{"formula": "tetragonal InK3Br4", "sg": "I4/mmm, no. 139", "case": "V_In^0 center, in the indium-rich limit", "xc": "ML-r2SCAN+rVV10", "formation energy E_f [eV]": 0.83}